ML-DFT-r2SCAN predicts that the (100) facet of GaRbPo2 (I4/mcm) (from the bulk band edges) has an ionization energy of 5.03 eV.
ML-r2SCAN+rVV10 predicts that the (112) facet of SnHgAs2 (P-4m2) has a work function of 4.76 eV.
ML-HSE06+SOC gives an In0.375Ga0.625As/In0.8125Ga0.1875As heterostructure, coherently strained to (001)-oriented ZnTe (remark: this method failed a lab check) an electron barrier from the first layer into the second of -0.08 eV.
ML-r2SCAN, quasi-harmonic to first order gives Sr2Au7Ge (P-4m2) a mean linear thermal expansion at 300 K by r2SCAN of 17.7 10⁻⁶/K.
ML-HSE06+SOC predicts that an In0.5Ga0.5As/Al0.25Ga0.75Sb heterostructure, coherently strained to (001)-oriented GaSb (remark: this method failed a lab check) has an electron barrier from the first layer into the second of 1.02 eV.
an ML model of a dielectric-dependent hybrid+SOC predicts that a K0.5Na0.5NbO3/SrSnO3 heterostructure, coherently strained to (001)-oriented CaHfO3 (remark: this method failed a lab check) has a hole barrier from the first layer into the second of 0.79 eV.
ML-DFT-r2SCAN predicts that Nb2MoTcB6 (Amm2) has a predicted band gap of 0.00 eV.
ML-DFT-r2SCAN predicts that PdMn8S8 (Fm-3m) has a plasma frequency of 1.80 eV.
ML-r2SCAN+U predicts that the (210) surface of SrCo4Au4O14 (Pbcn) has an ionization energy of 6.14 eV.
ML-r2SCAN+rVV10 with HSE06 band edges gives 1L-WS2 on a Cu(111) electrode (remark: this method failed a lab check) an electron barrier of 0.56 eV.
ML-HSE06+SOC gives a Ge/Si0.59375Ge0.40625 heterostructure, coherently strained to (001)-oriented Sn0.1875Ge0.8125 (remark: this method failed a lab check) an electron barrier from the first layer into the second of -0.32 eV.
ML-DFT-r2SCAN predicts that GaCu9Ag2 (P4/mmm) has a plasma frequency of 7.65 eV.
ML-r2SCAN+U predicts that VCrO4 (C2/m) (remark: without LO-TO splitting) has a top optical phonon of 965 cm-1.
ML-DFT-HSE06 gives ordered MgS0.5Se0.5 (Cm) a predicted band gap of 3.85 eV.
ML-r2SCAN+rVV10 predicts that Cr65C25B10 metallic glass (mass density 2.183 g cm⁻³) (remark: a learned potential made the glass) has a formation energy of 0.40 eV/atom.
ML-r2SCAN+rVV10 gives amorphous Zn47Sn33Ga15In5 oxide (remark: a learned potential made the glass) a formation energy of -1.72 eV/atom.
ML-DFT-r2SCAN predicts that WNb2O8 (Cm) has a mean electron mass of 0.89 m_e.
ML-r2SCAN, from the Fermi surface predicts that AuPd6Fe2 (C2/m) has a mean plasma frequency of 4.86 eV.
ML-DFT-r2SCAN gives Mg3Zn4Tl2Ge4S16 (I-42d) (temperature: 300) a mean lattice thermal conductivity with one isotope of each element at 300 K by the Boltzmann equation in r2SCAN of 0.52 W/(m K).
ML-DFT-r2SCAN gives a-SiO2/a-HfO2 (oxide layer: 75% Ge + 25% Bi) (remark: a learned potential made the glass; this method failed a lab check; the HfO2 is largely crystalline) a threshold shift of -0.357 V.
ML-r2SCAN+rVV10 with HSE06 band edges gives a Mo2N(001) (I41/amd) contact to MoSe2(0001) (P63/mmc) (remark: this method failed a lab check) an electron barrier of 0.42 eV.
ML-DFT-r2SCAN gives the (001) facet of V8C2N (C2/m) a work function of 4.30 eV.
ML-DFT-r2SCAN predicts that Sn2PdNi6 (P-62m) has a bulk modulus of 168 GPa.
ML-DFT-r2SCAN gives the (001) facet of Sc5SiNi6Ge5 (Pmma) a work function of 3.51 eV.